Surrogate-model predictions for possibly hypothetical materials.

Formula; Method; Remark; Electron barrier from the first layer into the second [eV]
junction between In0.625Al0.0625Ga0.3125P and Al0.75Ga0.25As0.5P0.5, (001) orientation, at the in-plane lattice constant of GaAs; ML-HSE06+SOC; this method failed a lab check; -0.06
In0.5Al0.5Sb/In0.8125Al0.1875Sb on In0.125Ga0.875Sb(001); ML-HSE06+SOC; this method failed a lab check; -0.35
GaN/Cd0.0625Zn0.9375O on Al0.625Ga0.375N(10−10); ML-HSE06+SOC; this method failed a lab check; -0.56
junction between InP and Zn0.5Hg0.5Se, (001) orientation, at the in-plane lattice constant of AlP0.25Sb0.75; ML-HSE06+SOC; this method failed a lab check; -0.55
junction between GaSb and Al0.6875In0.3125As, (001) orientation, at the in-plane lattice constant of GaSb; ML-HSE06+SOC; this method failed a lab check; -0.09
junction between In0.0625Al0.25Ga0.6875N and In0.3125Al0.4375Ga0.25N, (10−10) orientation, at the in-plane lattice constant of GaN; ML-HSE06+SOC; this method failed a lab check; -0.45
junction between In0.125Ga0.875As0.8125Sb0.1875 and Al0.3125In0.6875As, (110) orientation, at the in-plane lattice constant of InP; ML-HSE06+SOC; this method failed a lab check; 0.21
junction between Ga0.125In0.875P and In0.125Al0.6875Ga0.1875As0.125P0.875, (001) orientation, at the in-plane lattice constant of InP; ML-HSE06+SOC; this method failed a lab check; 0.14